ML estimates for possibly hypothetical materials (not calculations).

Q: What does ML-HSE06+SOC give for Al0.25Ga0.75P/Ge on Si(110) (remark: this method failed a lab check)?
A: The conduction-band offset (Ge minus Al0.25Ga0.75P) is -0.24 eV.

Q: What does ML-HSE06+SOC give for the interface of Mg0.125Zn0.875Se with Ge0.03125Si0.96875 on GaAs(110) (remark: this method failed a lab check)?
A: The conduction-band offset (Si0.96875Ge0.03125 minus Zn0.875Mg0.125Se) is -0.35 eV.

Q: What does ML-HSE06+SOC give for the interface of indium phosphide with Al0.625Ga0.375As0.125Sb0.875 on InP(110) (remark: this method failed a lab check)?
A: The conduction-band offset (Al0.625Ga0.375As0.125Sb0.875 minus InP) is 0.52 eV.

Q: What does ML-HSE06+SOC give for Zn0.25Mg0.75S/Hg0.125Zn0.5625Cd0.3125Se on Zn0.375Cd0.625Se(001) (remark: this method failed a lab check)?
A: The conduction-band offset (Hg0.125Zn0.5625Cd0.3125Se minus Zn0.25Mg0.75S) is -1.09 eV.